This document contains no calculations or measurements, only machine-learned estimates of what each named method would give. Some random noise has been added.

With the ML-r2SCAN meta-GGA functional, the segregation energy (energy change on moving the dopant from inside the semiconductor to its most stable interface site) for the Sc (hcp)/Ge (110) heterointerface hosting substitutional B on the Ge site (remark: an idealized interface) works out to -0.4 eV.
Based on ML-r2SCAN meta-GGA, the segregation energy per dopant atom for an interstitial Hf atom at the interface of Ge (001) with an overlayer of a-HfO2 (remark: an idealized interface; a learned potential made the glass) is estimated at -6.5 eV.
We report the ML-r2SCAN meta-GGA segregation energy per dopant atom for one C atom in place of a host Si atom at the interface that SiGe (001) forms with alpha-FeSi2 (remark: an idealized interface) as 0.1 eV.
At the ML-r2SCAN meta-GGA level, the best-site segregation energy for an interface between Li and SiGe (001) containing an extra Hf atom between lattice sites (remark: an idealized interface) is -2.3 eV.
We report the ML-r2SCAN meta-GGA best-site segregation energy for interstitial Ru at the plane of contact between NbCr2 and Si (001) (remark: an idealized interface) as -3.7 eV.
For reference, the ML-r2SCAN meta-GGA interfacial segregation energy (energy at the preferred interface site, taking the semiconductor interior as zero) for one Te atom in place of a host Si atom at the boundary between SiGe (110) and a film of Gd3Si5 (remark: an idealized interface) is -3.3 eV.
The ML-r2SCAN meta-GGA number for the segregation energy (final minus initial energy as the dopant leaves the semiconductor interior for the best interface site) of a substitutional Zn atom located at the Si (001)/TiB boundary (remark: an idealized interface) is -1.84 eV.
Evaluating the bulk-to-interface segregation energy for a single vanadium interstitial at the plane of contact between BeAu and Si (001) (remark: an idealized interface) with ML-r2SCAN meta-GGA gives -1.6 eV.
The ML-r2SCAN meta-GGA result for the best-site segregation energy of the NbNi3/Si (001) heterointerface hosting substitutional B on the Si site (remark: an idealized interface) is -1.0 eV.
Checked the ML-r2SCAN meta-GGA segregation energy per dopant atom for interstitial Ni at the plane of contact between V3Pd (relaxed from COD 1523039) and Ge (110) (remark: an idealized interface) and got -1.5 eV.
The best-site segregation energy (interface minus semiconductor interior) obtained with ML-r2SCAN meta-GGA for a single S interstitial where VN meets Si (110) (remark: an idealized interface) is about -2.0 eV.
The ML-r2SCAN meta-GGA dopant segregation energy (best interface site relative to the semiconductor interior, negative if the interface is preferred) for one Au atom in an interstitial position at an interface site in the a-CaO/Si (001) stack (remark: an idealized interface; a learned potential made the glass) is -1.5 eV.
The ML-r2SCAN meta-GGA result for the interfacial dopant segregation energy of the S_i defect at the interface of Si (001) with an overlayer of Sc (remark: an idealized interface) is about -5.7 eV.
Next is one Zn atom in place of a host Si atom at an interface site in the HfGe/Si (110) stack (remark: an idealized interface), where ML-r2SCAN meta-GGA puts the interfacial dopant segregation energy at about -2.2 eV.
Applied to the C_Si substitutional defect at the interface between Rh2Si and Si (110) (remark: an idealized interface), ML-r2SCAN meta-GGA gives the interface segregation energy (referenced to the dopant inside the semiconductor, negative if the best interface site attracts it) as about -0.4 eV.
We consider interstitial H at the interface between Ta2AlC and Si (001) (remark: an idealized interface), for which the ML-r2SCAN meta-GGA dopant segregation energy (best interface site relative to the semiconductor interior, negative if the interface is preferred) is about -1.27 eV.
